Estimates for ideal, clean interfaces

surrogate r²SCAN+rVV10 predicts that a film of TaIrTe4(001) on YB6(110) has a work of separation of 0.79 J/m².
surrogate r²SCAN+rVV10 gives a film of WTe2(001) on rhombohedral GeTe(11-20) (remark: this method failed a lab check: work of separation) a work of separation of 0.3 J/m².
surrogate r²SCAN+rVV10 predicts that a film of Mo(100) on Li3Sb(110) (remark: this method failed a lab check: work of separation) has a work of separation of 1.77 J/m².
surrogate r²SCAN+rVV10 predicts that a film of RuSi(100) on Ga2AsP(112) [zincblende (110)] has a work of separation of 1.83 J/m².
surrogate r²SCAN+rVV10 gives a film of SrCuAs(10-10) on Ba2In2O5(100) a work of separation of 1.69 J/m².
surrogate r²SCAN+rVV10 predicts that a film of HfSiS(001) on Na2Te(111) (remark: this method failed a lab check: work of separation) has a work of separation of 0.25 J/m².
surrogate r²SCAN+rVV10 gives a film of TiRe(100) on As2Te3(001) (remark: this method failed a lab check: work of separation) a work of separation of 3.35 J/m².
surrogate r²SCAN+rVV10 predicts that Pnma BeAl2O4(101) on P2/c GdTaO4(001) has a work of separation of 2.38 J/m².
surrogate r²SCAN+rVV10 gives a film of ZnPdF6(01-12) on La2TiO5(001) a work of separation of 1.21 J/m².
surrogate r²SCAN+rVV10 gives a film of YZn(110) on RbTmS2(10-14) (remark: this method failed a lab check: work of separation) a work of separation of 1.29 J/m².
surrogate r²SCAN+rVV10 gives Fm-3m Ir(110) on P-3m1 ZrS2(0001) (remark: this method failed a lab check: work of separation) a work of separation of 1.9 J/m².
surrogate r²SCAN+rVV10 gives a film of RuO2(100) on YB2(11-20) a work of separation of 5.2 J/m².